Estimates, from a fitted model

Table. ML-estimated band gap [eV].
Ga₀.₁Al₀.₉N, 5.7
HoNaTe₂ (I4/mcm), 2.2
CsScSe₂, 2.4
Sb₃Tl₀.₂In₀.₈Te₆, 0.37
GeP₂ (Pbam), 1.5
Mg₅.₆₇Sr₀.₃₃SSe₅, 4.1
Hf₀.₉₇In₀.₀₃Se₅, 0.8
Al₀.₂₆Ga₀.₇₄N, 4.0
AgBaLaTe₃, 1.7
Na3Tl3OsSe2S6, 1.3
HfOs₂Sn (Fm3̄m), 0.36
O₈Se₂TaY, 4.2
Ti₀.₉₉V₀.₀₁O₂, 3.2
H₂NiS₈Sn₃, 1.6
Si₀.₉P₀.₁, 1.1
B₁.₆Ga₀.₄O₃, 6.0